## TlBe2As3O10 (No. 131)
ML-r2SCAN shifted to the HSE06 gap results
birefringence at 589 nm: 0.0214

## La3WPd (No. 63)
ML-r²SCAN results
optical reflectivity R at 550 nm: 60.5 %